Estimated by a model fitted to DFT

| Crystal | Functional | Remark | Work of separation [J m⁻²] |
|---|---|---|---|
| NbPd₃ (001) on ε-GaSe (0001) | ML-predicted r2SCAN+rVV10 | this method failed a lab check: work of separation | 0.99 |
| Ta (110) on Pt₂Ge (10-11) | ML-predicted r2SCAN+rVV10 | - | 4.74 |
| CuAl (10-1) on CaS (100) | ML-predicted r2SCAN+rVV10 | this method failed a lab check: work of separation | 1.05 |
| Mo(110) on MgAl2O4(001) (spinel structure) | ML-predicted r2SCAN+rVV10 | this method failed a lab check: a work of adhesion's change between two substrates | 1.2 |
| P4/mbm Nb3B2(100) on Imm2 Cu2GeTe3(010) | ML-predicted r2SCAN+rVV10 | - | 3.02 |
| P6422 TaSi2(0001) on Pm-3m Cu3Au(111) | ML-predicted r2SCAN+rVV10 | - | 3.39 |
| ZrB₂ (11-20) on B₁₃C₂ (01-15) | ML-predicted r2SCAN+rVV10 | - | 3.74 |
| P63/mmc ScTe(10-13) on P-3m1 La2O3(0001) | ML-predicted r2SCAN+rVV10 | this method failed a lab check: work of separation | 1.37 |